At the ML-DFT (r2SCAN) level, Ca at infinite dilution in Rh (rhodium) shows a solution energy referenced to the solute's elemental chemical potential of 0.5 eV. According to ML-r2SCAN+rVV10 with HSE06 band edges, trigonal BaMg₂Bi₂(0001) with a cubic V₃Si(110) overlayer (remark: this method failed a lab check) has a barrier height ΦBn of 0.3 eV. At the ML-r2SCAN+rVV10 level, a cubic Si(100)/monoclinic In₆S₇(001) stack (remark: this method failed a lab check) shows a W_sep of 1.4 J m-2. According to ML-hybrid DFT (HSE06), PaTaO₄ [Pbcn] has a clamped-ion dielectric permittivity ε(∞) of 8. According to ML-DFT (r2SCAN), Zn₂IrBa(001) [Pnma] has an E_surf of 0.7 J m-2. At the ML-DFT (r2SCAN) level, a film of Nb₃Ni on a-SiO₂ (remark: a learned potential made the glass) shows a W_sep (unrelaxed) of 1.9 J m-2. At the ML-r2SCAN+rVV10 level, a two-layer AgC₂S₂O₆F₆ slab (remark: this method failed a lab check) shows a work of separation W_sep of 0.16 J m-2. According to ML-r2SCAN+rVV10, monolayer HfS₂ on a Zr(0001) electrode has a Wad (unrelaxed) of 2.9 J m-2. At the ML-r2SCAN+rVV10 level, a neutral Li-site vacancy in SnNiLaLi [F4̄3m] (Li-rich) shows an E_form of 0.5 eV. According to ML-r2SCAN+rVV10, ordered FeSe₀.₅S₀.₅ [P4mm] has a predicted VBM–CBM gap of 0.3 eV. According to ML-DFT (r2SCAN), La2GaScO6 [R-3] (remark: without LO-TO splitting) has an ω_max(Γ) of 701 cm^-1. According to ML-RPBE, ZnGaSn₄(114) [Pnma] has a CO adsorption energy (RPBE) of -0.1 eV.